Formula & Space group & Theory & Birefringence magnitude \\
\hline
Sr₂Ra₂P₂O & I4/mmm & ML-hybrid DFT (HSE06) & 0.14 \\
Ga2AlAs3 & I-4m2 & ML-hybrid DFT (HSE06) & 0.01 \\
Gd₄O₇BCl & P2₁/c & ML-r2SCAN, of the electrons alone, at long wavelengths & 0.04 \\
K₂Rb₃CsSb₂ & P3m1 & ML-hybrid DFT (HSE06) & 0.08 \\
GaSb₃O₆ & P2₁ & ML-hybrid DFT (HSE06) & 0.09 \\
CaMnAg4Sn2Ge2Te8 & P-1 & ML-r2SCANh, of the electrons alone, at long wavelengths & 0.21 \\
Ga₄Ba₃O₉ & Cmm2 & ML-DFT (r2SCAN) & 0.02 \\
MnTeO₃ & P2₁/c & ML-hybrid DFT (HSE06) & 0.11 \\
Ba2Ge3O8 & P21/c & ML-r2SCAN0, of the electrons alone, at long wavelengths & 0.03 \\
SnP2O6 & Cc & ML-r2SCANh, of the electrons alone, at long wavelengths & 0.05 \\
VBe₂N₃ & Cc & ML-r2SCAN and HSE06 & 0.16 \\
RbCd2Br5 & P21/m & ML-r2SCAN, of the electrons alone, at long wavelengths & 0.07 \\
Rb9ScIn2Te9 & C2/m & ML-r2SCAN, of the electrons alone, at long wavelengths & 0.09 \\
Cr₃Mg₂LiS₂F₁₆ & P4₃ & ML-r2SCAN and HSE06 & 0.08 \\
MoMgO₄ & Cmcm & ML-hybrid DFT (HSE06) & 0.04 \\
MoPd₂CaBa₄O₁₂ & R3m & ML-hybrid DFT (HSE06) & 0.16 \\
CuSF₄ & C2/m & ML-r2SCAN and HSE06 & 0.32 \\
Al₂HgTe₄ & Pmn2₁ & ML-HSE06, of the electrons alone, at long wavelengths & 0.08 \\
PtRbFrI₆ & Fm3̄m & ML-r2SCAN and r2SCAN+rVV10 & 0.00 \\
HfPdO₄ & Cmmm & ML-DFT (r2SCAN) & 0.44 \\
BaGeOF₄ & Pca2₁ & ML-HSE06, of the electrons alone, at long wavelengths & 0.03 \\
AlGaZnSe₄ & I4̄ & ML-hybrid DFT (HSE06) & 0.01 \\
HLuO₂ & P2₁ & ML-r2SCAN, of the electrons alone, at long wavelengths & 0.04 \\
W₂Ta₂O₁₁ & C2 & ML-hybrid DFT (HSE06) & 0.14 \\